Ti8Mo3Al5 (space group Pm-3m) was studied in ML-r2SCAN, where its predicted Eg equals 0.00 eV.

Within ML-r²SCAN+rVV10 with HSE06 band edges, a cubic RuAl (100) contact to tetragonal HgCdTe2 (001) [zincblende (100)] (remark: this method failed a lab check) is found to have an Ec − EF at the interface of -0.35 eV.

amorphous Hf47Si4Te29S20 was studied in ML-r²SCAN+rVV10 (remark: a learned potential made the glass), where its formation energy per atom equals -0.90 eV per atom.

AgB3O5(100) (space group Pna21) was studied in ML-r²SCAN+rVV10, where its valence band maximum below the vacuum level equals 7.04 eV.

Within ML-revTPSS, TiFe2Mo6 (space group P-31m) is found to have a predicted Eg of 0.00 eV.

Within ML-r²SCAN+rVV10, amorphous Cu82P14Al4 oxide (remark: a learned potential made the glass) is found to have a formation energy per atom of -1.51 eV per atom.

P4/mmm PdHg(101) on R-3 TiNb3O6(10-11) was studied in ML-r²SCAN+rVV10 with HSE06 band edges (remark: this method failed a lab check), where its Ec − EF at the interface equals 0.71 eV.

Within ML-r²SCAN+rVV10 with HSE06 band edges, the cubic GeTe (111)/pyrite-type PtAs2 (100) interface is found to have a valence band offset ΔEv (positive if lower in the substrate) of 0.50 eV.

In2HgZnSe4 (space group I-42m) was studied in ML-r²SCAN+rVV10, without spin-orbit coupling, averaged at 300 K, over all directions, where its ⟨mh*⟩ equals 0.54 m_e.

Within ML-r2SCAN, Er2CoB6 (space group P4/mbm) is found to have an average linear thermal expansion coefficient at room temperature of 6.8 ×10⁻⁶ K⁻¹.

the Ba0.1Mg0.9S/1L MoS2 insulator-semiconductor interface was studied in ML-r²SCAN with hybrid band edges (remark: a learned potential made the glass; this method failed a lab check), where its conduction band offset (insulator relative to the semiconductor) equals 2.58 eV.

melt-quenched amorphous S-Ge (8 at.% Ge, balance S) was studied in ML-r²SCAN with HSE06's shift (remark: a learned potential made the glass; this method failed a lab check), where its predicted Tauc bandgap Eg equals 2.48 eV.

La2GaSbS7 (space group Imma) was studied in ML-HSE06, where its high-frequency dielectric constant equals 7.72.

Within ML-r2SCAN, ZrMn8 (space group I4/mmm) is found to have a bulk modulus B of 73 GPa.

a NbPd3 contact to CdSe (000-1) was studied in ML-r²SCAN with HSE06 band edges (remark: this method failed a lab check), where its Ec − EF at the interface equals 0.25 eV.

Within ML-r²SCANh, CuAsO4 (space group I-4) is found to have a heat of formation of -0.85 eV per atom.

Within ML-HSE06, C2H4CdIN5 (space group P21/c) is found to have a predicted Eg of 4.67 eV.

Within ML-r²SCAN+rVV10 with HSE06 band edges, P63mc ZnO(0001)A on F-43m SiGe(110) is found to have a valence band offset ΔEv (positive if lower in the substrate) of -2.00 eV.

Within ML-r²SCAN+rVV10, Sr4AuSb2 (space group R-3m) is found to have a predicted Eg of 0.00 eV.

amorphous Al66Na26Ti8 oxide was studied in ML-r²SCAN with HSE06's shift (remark: a learned potential made the glass; this method failed a lab check), where its predicted Tauc bandgap Eg equals 4.69 eV.

the interface of Ge0.46875Si0.53125 with Ga0.125In0.875P, coherently strained to (001)-oriented GaAs was studied in ML-HSE06+SOC (remark: this method failed a lab check), where its conduction band offset ΔEc (positive if lower in the first layer) equals 0.14 eV.

Within ML-r²SCAN with HSE06 band edges, a TaPt3 contact to Si (100), with interfacial Ca (remark: this method failed a lab check) is found to have an Ec − EF at the interface of 0.48 eV.

SnSeS (space group P63mc) was studied in ML-r²SCAN+rVV10, where its effective mass of a hole (m*h) equals 0.97 m_e.

SrPtF6 (space group P-31c) was studied in ML-r2SCAN, where its high-frequency dielectric constant equals 2.37.

S and Se on each other's sites in Mg2SeS (space group R-3m) (charge: 0) was studied in ML-r2SCAN, where its energy required to interchange two atoms on nearby lattice sites equals -0.04 eV.

Within ML-RPBE, SrAu5Ga(116) (space group I-4m2) is found to have a ΔE_ads(CO) at the RPBE level of -0.42 eV.

the interface of Ba0.5Sr0.5Zr0.25Hf0.75O3 with BaTiO3, coherently strained to (001)-oriented BiScO3 was studied in an ML model of a dielectric-dependent hybrid+SOC (remark: this method failed a lab check), where its conduction band offset ΔEc (positive if lower in the first layer) equals -1.91 eV.

Within ML-r²SCAN+rVV10, I41md NbP(001) on Pnma MoO3(100) (remark: this method failed a lab check) is found to have a work of separation W_sep of 3.33 J/m².

MgSiAs2(110) (space group I-42d) was studied in an ML model of the study of adsorption in HSE06 (starting from r²SCAN's structures), where its DFT-HSE06 adsorption energy of atomic sulfur equals -0.42 eV.

Within ML-HSE06, ScSi4Ni2Te4 (space group Pbam) is found to have a predicted Eg of 0.00 eV.

PbCu(SO4)(OH)2 (space group P21/m) was studied in ML-r²SCAN+rVV10, where its effective mass of a hole (m*h) equals 7.0 m_e.

the interface of ZnTe with CdSe0.4375S0.5625, coherently strained to (001)-oriented InP was studied in ML-HSE06+SOC (remark: this method failed a lab check), where its valence band offset ΔEv (positive if lower in the second layer) equals 1.20 eV.